Rough figures, taken from calculations and perturbed at random

Crystal & Symmetry & Case & Theory & Binding energy (Fermi level at the host's own trapped hole's level) [eV] \\
\hline
monoclinic HfO2 & P21/c & H at an interstitial site in the first coordination shell of one Nb atom in place of a host Hf atom & approximate HSE06 & 0.3 \\